Surrogate-model predictions

According to ML-predicted r2SCAN+rVV10, CaPtO3(010) grown on Sr2Nb2O7(010) has a work of separation of 2.05 J/m².